V2OF7 in Pc
functional: ML-r2SCAN+U
vibrational free energy F_vib at T = 100 K: 61.6 meV atom⁻¹